Surrogate-model predictions

estimated r2SCAN+rVV10 predicts that cubic LaRh2(111) grown on L12 ScRh3(111) has a work of separation of 3.56 J/m².
estimated r2SCAN+rVV10 predicts that hexagonal Ni3N(10-11) grown on TiSi2(021) [Cmcm] has a work of separation of 4.23 J/m².
estimated r2SCAN+rVV10 gives the La(001)/GaN(10−10) (wurtzite type) interface (remark: this method failed its lab check) a work of separation of 2.42 J/m².
estimated r2SCAN+rVV10 predicts that P4/mmm BaNb4O6(100) on Fm-3m LiF(100) (remark: this method failed a lab check: work of separation) has a work of separation of 0.84 J/m².
estimated r2SCAN+rVV10 gives Ce(001) on Nb2C(01−11) (anti-CdI2 structure) (remark: this method has passed no lab check, and failed one on pairs that react) a work of separation of 3 J/m².
estimated r2SCAN+rVV10 gives P4/nmm NdOCl(001) on R-3m SmSI(0001) a work of separation of 0.21 J/m².
estimated r2SCAN+rVV10 gives tetragonal CrO2(110) grown on tetragonal CdSiAs2(101) (remark: this method failed a lab check: work of separation) a work of separation of 0.89 J/m².
estimated r2SCAN+rVV10 predicts that the Ir(111)/PdSi(011) (MnP type) interface (remark: this method has passed no lab check, and failed one on pairs that react) has a work of separation of 3.72 J/m².
estimated r2SCAN+rVV10 predicts that L21 Co2FeAl(110) grown on tetragonal Bi2O2Te(112) (remark: this method failed a lab check: work of separation) has a work of separation of 1.49 J/m².
estimated r2SCAN+rVV10 gives perovskite Ti3AlC(111) grown on orthorhombic Cu2GeTe3(010) a work of separation of 2.25 J/m².
estimated r2SCAN+rVV10 predicts that hexagonal Re(10-10) grown on tetragonal InBi(001) has a work of separation of 2.35 J/m².
estimated r2SCAN+rVV10 predicts that the Pd(001)/LaPO4(001) (monazite type) interface (remark: this method failed a lab check: a work of adhesion's change between two substrates) has a work of separation of 0.94 J/m².